According to ML-DFT-r2SCAN, FeAg2Zn3 in Cmmm has an average interband dielectric loss factor ε″ over the 800–2500 nm band of 42.4.

According to ML-DFT-r2SCAN, Sr2Zn3RhSn4 in P-4m2, #115 has an average interband dielectric loss factor ε″ over the 800–2500 nm band of 31.0.

According to ML-DFT-r2SCAN, Ti2ReAl3 in P63/mmc has an average interband dielectric loss factor ε″ over the 800–2500 nm band of 39.4.

At the ML-DFT-r2SCAN level, Ba3Au2In7 in R-3m shows an average interband dielectric loss factor ε″ over the 800–2500 nm band of 41.7.

At the ML-DFT-r2SCAN level, Sc12NbAl12Ga3Pt3 in P21 shows an average interband dielectric loss factor ε″ over the 800–2500 nm band of 40.7.

At the ML-DFT-r2SCAN level, Ta3Mg in Cmcm, #63 shows an average interband dielectric loss factor ε″ over the 800–2500 nm band of 47.3.

According to ML-DFT-r2SCAN, Cu5ZnAl2 in I4/mmm has an average interband dielectric loss factor ε″ over the 800–2500 nm band of 7.7.

At the ML-DFT-r2SCAN level, Ba15Mg7Ga2Ge21Pt28 in P-6m2, #187 shows an average interband dielectric loss factor ε″ over the 800–2500 nm band of 28.5.

At the ML-DFT-r2SCAN level, MgTiTa in P4/nmm shows an average interband dielectric loss factor ε″ over the 800–2500 nm band of 50.9.

At the ML-DFT-r2SCAN level, Mn3V5Ga5Co2Rh5 in P-6m2, #187 shows an average interband dielectric loss factor ε″ over the 800–2500 nm band of 40.8.

According to ML-DFT-r2SCAN, Ce3Ti4Ge2BiSb2 in P3m1, #156 has an average interband dielectric loss factor ε″ over the 800–2500 nm band of 23.8.

At the ML-DFT-r2SCAN level, Ca6La4Ga11Sn6 in Fmmm, #69 shows an average interband dielectric loss factor ε″ over the 800–2500 nm band of 33.7.

According to ML-DFT-r2SCAN, La2Rh5Ge4 in Fmmm, #69 has an average interband dielectric loss factor ε″ over the 800–2500 nm band of 30.2.

At the ML-DFT-r2SCAN level, Y2Zn29 in Imm2, #44 shows an average interband dielectric loss factor ε″ over the 800–2500 nm band of 54.0.

At the ML-DFT-r2SCAN level, Sr2YAl2 in Immm, #71 shows an average interband dielectric loss factor ε″ over the 800–2500 nm band of 28.0.

According to ML-DFT-r2SCAN, MgRh4Ag in Cmmm, #65 has an average interband dielectric loss factor ε″ over the 800–2500 nm band of 67.5.